Surrogate-model predictions

ML-predicted HSE06 gives C on O's site next to N on O's site in beta-Ga2O3 in C2/m a binding energy of the complex (> 0 is attractive) for Fermi level at the conduction band minimum of 0.42 eV. estimated HSE06 predicts that the (Mg_Si + Co_i) complex in 4H-silicon carbide in P6_3mc (remark: shallow levels aren't counted) has an E_CBM - E(0/1−) of 1.55 eV. ML-predicted HSE06 gives diffusion of the F_O-V_O complex in anatase titania (q = +3) a migration barrier of 1.25 eV. ML-HSE06 gives a complex of interstitial hydrogen and interstitial vanadium in tetragonal germania a binding energy of the complex (> 0 is attractive) for H_i^• + vanadium_i^• → (H_i-vanadium_i)^•• of 0.19 eV.